Estimates for ideal, clean interfaces

* P42/mnm TaO2(110) on R-3m RbErO2(0001): ML-predicted r²SCAN+rVV10 (remark: this method failed a lab check: work of separation) ideal work of separation (W_sep) 0.39 J/m²
* Pmn21 Cu2MgSiSe4(010) on Pnma YCuS2(001): ML-predicted r²SCAN+rVV10 ideal work of separation (W_sep) 0.44 J/m²
* Ccce AuSn4(010) on Pm-3m LaMg(100): ML-predicted r²SCAN+rVV10 ideal work of separation (W_sep) 2.55 J/m²
* trigonal Sb2Te(0001) on cubic ScPt3(111): ML-predicted r²SCAN+rVV10 ideal work of separation (W_sep) 1.8 J/m²